Estimates from a network trained on simulations

compound & functional & remark & formation energy E$_f$ [eV per atom] \\
\hline
amorphous 63SiO$_2$·37TiO$_2$ & ML-r²SCAN & a learned potential made the glass & -2.94 \\